According to ML-r2SCAN, La6Hf2Ti2IrRu14 (space group Cmcm, orthorhombic) has a Curie Weiss temperature of 96 K.
According to ML-r2SCAN+rVV10, against HSE06's band edges, H in an interstitial position in SiTeS (space group P21/c, monoclinic) has a defect's deepest level, from the nearer band edge of 1.32 eV.